Surrogate-model predictions

We ran ML-predicted HSE06 on Li on Ga's site next to interstitial N in wurtzite GaN (remark: shallow levels aren't counted) and found that its energy of the +2/+1 transition above the valence band top is 0.57 eV.

We ran ML-estimated HSE06 on Cl at a site normally held by C and the Cl-on-C substitution on neighbouring sites in 4H-SiC (remark: shallow levels aren't counted) and found that its +2/+1 level, VBM-referenced is 2.24 eV.

When P on Zn's site next to a vacancy of O in wurtzite ZnO (P63mc) is calculated with ML-predicted HSE06 (remark: shallow levels aren't counted), the position of the +5/+3 level above the VBM is 0.61 eV.

When Al at a site normally held by Ti and Li at an interstitial site side by side in anatase TiO2 is calculated with ML-estimated HSE06 (remark: shallow levels aren't counted), the thermodynamic charge transition level (+1/0) from the valence band is 0.68 eV.

When a single N interstitial immediately neighbouring a single Li atom replacing Hf in monoclinic HfO2 is calculated with ML-HSE06 (remark: shallow levels aren't counted), the ε(0/-1) referenced to the valence band edge is 2.11 eV.

When a single Pd atom replacing Si as a nearest neighbour of a single Co interstitial in diamond cubic Si (Fd-3m) is calculated with surrogate HSE06 (remark: shallow levels aren't counted), the position of the +1/0 level above the VBM is 0.48 eV.

We ran ML-predicted HSE06 on the Cr_i-O_i pair in beta-Si3N4 (remark: shallow levels aren't counted) and found that its E(0/-1) − E_VBM is 2.91 eV.

When the 1NN complex of Al at a site normally held by Ga with a vacancy on the Ga sublattice in zinc-blende GaAs (F-43m) is calculated with estimated HSE06 (remark: shallow levels aren't counted), the -1/-2 level relative to the VBM is 0.45 eV.

When a complex of a single I atom replacing Te and Co at an interstitial site at nearest-neighbour separation in sphalerite ZnTe is calculated with surrogate HSE06 (remark: shallow levels aren't counted), the +1/0 ionization level above the VBM is 1.76 eV.

We ran estimated HSE06 on a Se_O substitution paired with substitutional Zn on the Y sublattice in C-type Y2O3 (remark: shallow levels aren't counted) and found that its ε(+1/-1) above the valence band maximum is 1.86 eV.

When a complex of molybdenum replacing an indium atom and a Mn_i interstitial in bixbyite In2O3 is calculated with ML-predicted HSE06 (remark: shallow levels aren't counted), the thermodynamic charge transition level (+2/+1) from the valence band is 2.24 eV.

We ran surrogate HSE06 on the Ga-on-Ge substitution adjacent to Li at an interstitial site in quartz-type GeO2 (remark: shallow levels aren't counted) and found that its ε(+1/0) − E_V is 0.57 eV.

When sodium on the hafnium site next to a V_Zr vacancy in HfZrO4 (Pc) (an ordered alloy) is calculated with ML-estimated HSE06 (remark: shallow levels aren't counted), the ε(-4/-5) above the valence band maximum is 2.25 eV.

When Cd substituting for Al immediately neighbouring a single N interstitial in theta-Al2O3 (C2/m) is calculated with ML-HSE06 (remark: shallow levels aren't counted), the thermodynamic charge transition level (+1/0) from the valence band is 1.35 eV.

We ran ML-HSE06 on the nearest-neighbour pair of the Zr-on-Mg substitution and one Ni atom in an interstitial position in periclase (MgO) (remark: shallow levels aren't counted) and found that its E(0/-1) − E_VBM is 6.38 eV.

When a Cd_W substitution next to a Zn_W substitution in 2H-WS2 is calculated with ML-predicted HSE06 (remark: shallow levels aren't counted), the (-2/-3) level measured from the valence band maximum is 1.22 eV.